A fitted model's guesses for known or invented materials (not calculations).

* PtY/amorphous SiO₂: ML-r²SCAN (remark: a learned potential made the glass) unrelaxed W_sep 1.8 J/m2
* BeZn₃Se₄(112̄0) surface (R3m, No. 160): ML-r²SCAN VBM depth below vacuum 6.0 eV
* Fddd TiSi2(001) on I4/mmm Ca4Bi2O(001): ML-r²SCAN+rVV10 with HSE06 band edges (remark: this method failed a lab check) Schottky barrier Φ_n 0.6 eV
* Bi₂K₈Po (Immm, No. 71): ML-r²SCAN+rVV10 predicted energy gap 0.5 eV
* HgCu₂SiTe₂S₂ (Fmm2, No. 42), fluorine incorporated on the tellurium sublattice (FTe), at the defect's most favorable μ limit: ML-r²SCAN with HSE06 band edges (remark: further charges may be stable) defect formation energy E^f for a mid-gap Fermi level 0.9 eV
* BeBaLiSiN₃ (P1̄, No. 2): ML-r²SCAN ε_∞ (r2SCAN) 4.8
* Zn₀.₄₃₇₅Mg₀.₅₆₂₅S₀.₂₅Se₀.₇₅/Ge heterojunction on a (110) Ge₀.₈₇₅Sn₀.₁₂₅ substrate: ML-HSE06 + SOC (remark: this method failed a lab check) CBO (Ge − Zn₀.₄₃₇₅Mg₀.₅₆₂₅S₀.₂₅Se₀.₇₅) -0.4 eV
* TaTi6Tc2AgO17 (C2/c): ML-r²SCAN+U m_e* 7 mₑ
* CdLaRbSe₃ (Cmcm, No. 63): ML-r²SCAN ε_∞ (r2SCAN) 5.0
* sodium sulfide (Na₂S) (Fm3̄m, No. 225), (110) surface plane, from the bulk band edges: ML-HSE VBM depth below vacuum 5.4 eV
* Ba6Y2BO9F3 (C2): ML-r²SCAN lattice contribution to the thermal conductivity at 300 K (directional average, single isotope per element, r2SCAN + BTE) 1.0 W m⁻¹ K⁻¹
* ML SnSe₂ on a Pt₃Sn (111) electrode: ML-r²SCAN+rVV10 with HSE06 band edges (remark: this method failed a lab check) Schottky barrier Φ_n 0.0 eV
* hexagonal BaAgP (112̄0) on an orthorhombic Sb₂S₃ (100) substrate: ML-r²SCAN+rVV10 with HSE06 band edges VBO (BaAgP − Sb₂S₃) 1.3 eV
* Si0.3125Ge0.6875/Si0.09375Ge0.90625 on GaAs(001): ML-HSE06 + SOC (remark: this method failed a lab check) VBO (Si₀.₃₁₂₅Ge₀.₆₈₇₅ − Si₀.₀₉₃₇₅Ge₀.₉₀₆₂₅) -0.2 eV
* Cd₄ZnBeTe₅Se (P2₁/c, No. 14): ML-r²SCAN+rVV10 lattice contribution to the thermal conductivity at 300 K (directional average, single isotope per element, r2SCAN + BTE) 2.5 W m⁻¹ K⁻¹
* V₇Ti₈MgHf₂SO₃₃ (I4̄, No. 82): ML-r²SCAN+U+rVV10 ΔE_f -3.0 eV per atom
* Sn₃Y₅(102) surface (I4/mcm, No. 140): ML-r²SCAN surface energy 1.1 J/m2
* Fm-3m NiSi2(110) on C2/c SnNb2O6(100): ML-r²SCAN+rVV10 with HSE06 band edges (remark: this method failed a lab check) Schottky barrier Φ_n 1.3 eV
* Hf₂Ga₃ in contact with CdS (0001̄): ML-r²SCAN with HSE06 band edges (remark: this method failed a lab check) Schottky barrier Φ_n 0.4 eV
* Bi₂HgCs₄(0001) surface (R3̄m, No. 166): ML-r²SCAN+rVV10 VBM depth below vacuum 2.3 eV
* BaGa₂P₄O₁₄ (P1̄, No. 2): ML-HSE predicted energy gap 7.0 eV
* Ag8RuAl7O16 (P1), (001) surface: ML-r²SCAN surface energy 1.1 J/m2
* P63/mmc Tc(0001) on Cmcm Sr3Sn2O7(100): ML-r²SCAN+rVV10 with HSE06 band edges (remark: this method failed a lab check) Schottky barrier Φ_n 0.1 eV
* ML MoSi₂N₄ on a HfN (100) electrode: ML-r²SCAN+rVV10 unrelaxed work of adhesion 0.8 J/m2